ML estimates for known or invented materials (not simulated directly).

trigonal As1 Ca3 N1(01-12) surface (P31) | ML-r²SCAN+rVV10 | ionization energy: 2.7 eV
CsRbRe2O8 (R-3m), (01-15) surface | ML-r²SCAN+rVV10 | ionization energy: 7.8 eV
trigonal Al2 C1 S1(0001) surface (P-3m1) | ML-DFT-r2SCAN | ionization energy: 6.0 eV
tetragonal Cd2 Mg1 S2 Te1(116) surface (I-4m2) | ML-r²SCAN+rVV10 | ionization energy: 5.9 eV
trigonal Ga2 S1 Se1(0001) surface (P-3m1) | ML-r²SCAN+rVV10 | ionization energy: 6.0 eV
rhombohedral Li12 N6 U1(21-31) surface (R-3) | ML-DFT-r2SCAN | ionization energy: 2.8 eV
MgCd2Se3 (Cc), (221) surface | ML-DFT-r2SCAN | ionization energy: 6.2 eV
tetragonal O4 Ti1 V2(001) surface (I41/amd) | ML-DFT-r2SCAN | ionization energy: 3.1 eV
SiC (P63mc), (10-10) surface | ML-r²SCAN+rVV10 | ionization energy: 5.4 eV
Ca12Ga6Sn3B2N20 (P2), (100) surface | ML-DFT-r2SCAN | ionization energy: 3.7 eV
tetragonal Ni1 Pd3 S4(211) surface (P42/m) | ML-DFT-r2SCAN | ionization energy: 5.7 eV
monoclinic Ag1 Li1 Lu2 Mg8 S12(101) surface (Pm) | ML-DFT-r2SCAN | ionization energy: 5.3 eV
cubic B2 S3 Si1(111) surface (Im-3) | ML-DFT-r2SCAN | ionization energy: 5.5 eV
cubic Br6 Cs2 Th1(210) surface (Fm-3m) | ML-r²SCAN+rVV10 | ionization energy: 6.8 eV
orthorhombic O10 Sn2 Ti3(010) surface (Cmm2) | ML-DFT-r2SCAN | ionization energy: 7.6 eV
trigonal Cs1 Ho1 Nb2 O8 Rb2(0001) surface (P-3m1) | ML-DFT-r2SCAN (remark: 4f levels left out) | ionization energy: 6.2 eV